Q: What does ML-r2SCAN meta-GGA give for LiZn13Cu2Se4 (P21/m)?
A: The bulk modulus B_0 is 53 GPa.

Task: estimate the ML-r2SCAN meta-GGA result for Cu2PdPtRh12 (P4/nmm).
Answer: bulk modulus B_0 252 GPa

Task: estimate the ML-r2SCAN meta-GGA result for Y2HfN3 (Fddd).
Answer: bulk modulus B_0 205 GPa

Q: What does ML-r2SCAN meta-GGA give for Al3Ge2BAs9 (C2221)?
A: The bulk modulus B_0 is 67 GPa.

Task: estimate the ML-r²SCAN+rVV10 result for NaRhP2O7 (P21).
Answer: bulk modulus B_0 89 GPa

Task: estimate the ML-r2SCAN meta-GGA result for TaNb3Ge2O14 (C2/c).
Answer: bulk modulus B_0 185 GPa

Task: estimate the ML-r2SCAN meta-GGA result for Y5RhSe4 (I4/mmm).
Answer: bulk modulus B_0 78 GPa

Task: estimate the ML-r2SCAN meta-GGA result for Y3Hf5ZrN7 (Pm).
Answer: bulk modulus B_0 194 GPa

Q: What does ML-r²SCAN+rVV10 give for Au(TeO3)Cl (P-1)?
A: The bulk modulus B_0 is 30.8 GPa.

Q: What does ML-r2SCAN meta-GGA give for In2IrO6 (P321)?
A: The bulk modulus B_0 is 168 GPa.

Task: estimate the ML-r2SCAN meta-GGA result for BaCuAlGe2 (F222).
Answer: bulk modulus B_0 64 GPa

Task: estimate the ML-r2SCAN meta-GGA result for Sc3Fe2In4 (P-6).
Answer: bulk modulus B_0 78 GPa